Machine-learning estimates, not calculations

{"formula": "BaHCl(101) covered by Mg(0001)", "xc": "ML-r²SCAN+rVV10", "remark": "this method failed a lab check: work of separation", "work of interfacial separation [J/m^2]": 0.35}
{"formula": "R-3m TlBiS2(10-14) on Fm-3m PbS(100)", "xc": "ML-r²SCAN+rVV10", "work of interfacial separation [J/m^2]": 0.87}